Learned estimates of DFT results for possibly hypothetical materials (not simulated directly)

TaPO4 (C2/c, #15) was studied in ML-r²SCAN+U, where its electron effective mass equals 1.30 m_e.
In0.0625Ga0.9375As0.6875P0.3125/In0.125Al0.875As on GaAs(001) was studied in ML-HSE06 with spin–orbit coupling (remark: this method failed a lab check), where its electron barrier from the first layer into the second equals 0.05 eV.
amorphous La55Si45 oxide was studied in ML-r2SCAN (remark: a learned potential made the glass), where its formation energy equals -3.41 eV/atom.
Within ML-PBEsol, RuTmP (Pnma, #62) is found to have a shear modulus of 86 GPa.
AlWO4Br (P4/nmm) was studied in ML-r²SCAN+U+rVV10, where its electron effective mass equals 2.06 m_e.
Pna21 ZnCl2(110) on F-43m YPtSb(110) was studied in ML-r²SCAN+rVV10 with HSE06 band edges, where its valence offset (film less substrate) equals -4.20 eV.
Within ML-r²SCAN+rVV10 with HSE06 band edges, a P-31m InSiTe3(0001)/Pnma YF3(010) heterostructure is found to have a valence offset (film less substrate) of 5.30 eV.
Within ML-r²SCAN with HSE06 band edges, InAlP2(001) covered by WNi4 (remark: this method failed a lab check) is found to have an electron barrier of 1.15 eV.
Within ML-r2SCAN, NiRh2Si6 (Immm, #71) is found to have a bulk modulus of 175 GPa.
Within ML-r²SCAN+rVV10 with HSE06 band edges, Te on Sb's site in RbSbTe2 (P-1) (remark: further charges may be stable) is found to have a transition level above valence band (0/-1) of 0.76 eV.
Within ML-HSE06, Ca2NH (Fd-3m, #227) is found to have an electronic permittivity of 4.61.
Within ML-r2SCAN, a NbW gate on a-Al2O3, interfacial oxygen 7 nm⁻² (remark: a learned potential made the glass) is found to have a unrelaxed work of separation of 2.18 J/m².